Calculated results with some random noise added

monoclinic HfO2 in P21/c, Si on Hf's site next to Ta on Hf's site | approximate HSE | transition level ε(-/0) measured down from the CBM 0.82 eV
cubic Y2O3 in Ia-3, O vacancy (V_O) | approximate HSE | transition level ε(0/+) measured down from the CBM 1.21 eV
4H-SiC, N interstitial defect (N_i) | approximate HSE (remark: N_i can rearrange into a lower defect) | transition level ε(-/0) measured down from the CBM 0.97 eV